# Neural-network predictions for real and hypothetical materials

C49-TiSi2 on H-terminated diamond(001) / ML-r²SCAN with HSE06 band edges (remark: this method failed a lab check) / Schottky barrier to the conduction band 4.84 eV
single-layer ZrSe2 contacted by V(110) / ML-r²SCAN+rVV10 / rigid work of separation 2.51 J/m²
V3Pd on GaAs(001) / ML-r²SCAN with HSE06 band edges (remark: this method failed a lab check) / Schottky barrier to the conduction band 0.69 eV
CuFeSe2 (Pna21), (210) surface / ML-DFT (r2SCAN) / specific surface energy 0.42 J/m²
SrSn0.5Ti0.5O3/NaNbO3 on LaAl0.75Ga0.25O3(001) / an ML model of a dielectric-dependent hybrid + SOC (remark: this method failed a lab check) / ΔEc (second layer relative to the first layer) -1.69 eV
SrCuSn2Pt (C2221) / ML-DFT (r2SCAN) / orientation-averaged linear expansion coefficient α(300 K) 14.8 10⁻⁶/K
tricalcium aluminate (No. 148), carriers: electrons / ML-HSE06 with spin-orbit coupling where it matters, over all directions / electron effective mass m* 0.47 m₀
(01-12) nitinol surface (No. 166) / ML-r²SCAN+D4 / specific surface energy 2.33 J/m²
Sr3MgMn2O5S2 (No. 2), 300 K / ML-DFT (r2SCAN) / lattice thermal conductivity without isotope scattering 3.3 W/m-K
(11-20) magnesium zirconate surface (No. 161) / ML-RPBE / RPBE-calculated hydrogen adsorption energy ΔE_H* 0.92 eV
tetragonal ZnGeAs2(100)/rhombohedral RbLaS2(10-14) interface / ML-r²SCAN+rVV10 with HSE06 band edges / ΔEv (film relative to the substrate) 1.95 eV
Ti5Nb (No. 65) / ML-DFT (r2SCAN) / bulk modulus B 114 GPa